# Approximate values from a learned model (not simulated directly)

[ML-hybrid DFT (HSE06)] Sr6HfSe8 (Fm-3m): estimated E_gap = 2.97 eV